Calculated results with some random noise added

When Hf on the Al sublattice and the Al monovacancy on neighbouring sites in θ-Al2O3 is calculated with approximate HSE06, the binding energy of the pair in charge state -1 is 1.34 eV.
When a nearest-neighbor pair of a Ga atom occupying a Si site and C at a Si site in 4H-SiC is calculated with approximate HSE06, the binding energy with pair and constituents neutral is 0.95 eV.
We ran approximate HSE06 on a nearest-neighbor pair of an extra, interstitial H atom and Y on the La site in hexagonal La2O3 and found that its ε(+1/-1) referenced to the valence band edge is 3.28 eV.
We ran approximate HSE06 on Fe in interstitial configuration with charge +1 in diamond (unpaired electrons: 1) and found that its kinetic barrier to long-range diffusion (in all three dimensions) is 1.18 eV.
We ran approximate HSE06 on the C_O-C_O pair in beta-Ga2O3 (remark: C_O–C_O(+4) may not be converged; the host may rearrange around C_O–C_O(+4)) and found that its location of ε(+4/+2) above the valence band edge is 1.84 eV.
When F at a site normally held by O paired with F on the O sublattice at nearest-neighbour distance in monoclinic ZrO2 is calculated with approximate HSE06, the fixed-charge binding energy (q = +2) is -0.08 eV.
We ran approximate HSE06 on C in place of one O atom next to S at an O site in monoclinic HfO2 (remark: a level of C_O–S_O may be missing) and found that its charge transition level (+1/0) below the conduction band minimum is 3.15 eV.
When the N_O-V_O pair in C-type Sc2O3 is calculated with approximate HSE06, the +1/0 level, VBM-referenced is 3.96 eV.
We ran approximate HSE06 on Pt substituting for Si next to S on the Si site in diamond cubic Si [Fd-3m] and found that its binding energy (positive if they attract) (between neutral defects) is 1.81 eV.
We ran approximate HSE06 on the Li_Ga substitutional defect next to the N vacancy in wurtzite GaN and found that its binding energy in the neutral charge state is 4.88 eV.
When a Zn atom occupying an In site beside Si at an In site in bixbyite In2O3 is calculated with approximate HSE06 (remark: the host may rearrange around Si_In–Zn_In(+2); the host may rearrange around Zn_In(+1)), the binding energy (positive if they attract) (Si_In(+1) + Zn_In(+1) → Si_In–Zn_In(+2)) is 0.43 eV.
When the nearest-neighbour configuration of a single F atom replacing O and Al occupying one Si site in sinoite (Si2N2O) is calculated with approximate HSE06, the complex binding energy with E_F at the conduction band's bottom is -0.26 eV.